Estimates, from a fitted model

Columns: ML-estimated workfunction [eV]; ML-estimated bulk modulus [GPa]; ML-estimated highest phonon frequency [cm-1]; ML-estimated enthalpy of formation from the elements [eV per atom]; ML-estimated T_m [K]
HgBi4S8, 5.24 41.0 324 -0.30 1007
W0.28Ca0.72B6, 3.28 182 1239 -0.34 2571
OsPtAs4, 5.04 175 313 -0.41 1472
Ho2MgSi2, 3.62 83 351 -0.76 1933
B6La0.24Sr0.76, 2.58 162 1198 -0.45 2775
BaTlBiS3, 4.27 30.8 275 -1.05 1099
La0.38Eu0.62Ga6, 3.97 66 268 -0.36 902
Ca2O, 2.89 41.1 338 -2.14 1619